Neural-network predictions for real and hypothetical materials (not first-principles results):

## AuGa2 on InAlAs2(001)
ML-r²SCAN results
interface energy: 0.57 J/m²